| Compound | Symmetry | Method | Estimated energy band gap [eV] |
|---|---|---|---|
| Li$_{3}$As$_{11}$ | Cm, #8 | ML-G0W0 with spin-orbit coupling | 1.35 |